Ce1 F8 Li2 Sr1 (I4̄), (211) surface plane, from the bulk band edges
functional: ML-DFT-HSE06
ionization potential: 10.18 eV

Al4 O8 Sn1 (P1̄), O_Sn–Sn_O double antisite, charge: 0
functional: ML-DFT-r2SCAN
energy to exchange two nearby atoms: 10.85 eV

Ga2V4N3 (P63mc)
functional: ML-DFT-r2SCAN
bulk modulus: 194 GPa

AgFeAs2O7 (P-1)
functional: ML-r2SCAN+U
remark: without LO-TO splitting
top optical phonon: 921 cm⁻¹

solid solution of tin in aluminum at a temperature of 900 K
functional: ML-DFT-r2SCAN
free energy of segregation to grain boundaries: -0.64 eV

Zn₀.₅Cd₀.₅Se₀.₅Te₀.₅/Al₀.₁₈₇₅Ga₀.₈₁₂₅As₀.₅Sb₀.₅ heterostructure, coherently strained to (110)-oriented GaSb
functional: ML-HSE06 with spin–orbit coupling
remark: this method failed a lab check
hole barrier from the first layer into the second: -0.82 eV

Cr (Im3̄m), Ru in dilute solid solution
functional: ML-DFT-r2SCAN
heat of solution from its element: 0.41 eV

Cl4 K1 Na2 Tl1 (P2/m)
functional: ML-r2SCAN and r2SCAN+rVV10
static permittivity: 8.3

Ag3 P1 S2 Te2 (Pmn2₁), Hᵢ defect
functional: ML-DFT-HSE06
remark: further charges may be stable
transition level above valence band (0/-1): 0.76 eV

Al0.5625Ga0.4375Sb/InAs0.0625P0.9375 on InP(110)
functional: ML-HSE06 with spin–orbit coupling
remark: this method failed a lab check
hole barrier from the first layer into the second: 1.08 eV

La1 Te2 Tl1 (R3̄m), (0001) surface plane
functional: ML-r2SCAN+rVV10
ionization potential: 4.23 eV

cubic Cu₃NbS₄(100)/cubic CaO(100)
functional: ML-r2SCAN+rVV10 with HSE06 band edges
valence offset (film less substrate): 0.40 eV

Ag1 La1 Pb4 Se6 (I4₁/amd), V_Se defect, at the chemical potential limit most favorable to the defect
functional: ML-r2SCAN+rVV10 with HSE06 band edges
remark: further charges may be stable
formation energy with Fermi level in mid gap: 1.53 eV

crystalline HfTa on an amorphous ZrO₂ substrate
functional: ML-DFT-r2SCAN
remark: a learned potential made the glass; this method failed a lab check
effective work function: 3.63 eV

Co2 Cu1 S4 (Imma)
functional: ML-DFT-HSE06
predicted band gap: 0.00 eV

B4 Ba7 S13 (C2/c)
functional: ML-r2SCAN+rVV10
mean electron mass: 2.59 electron masses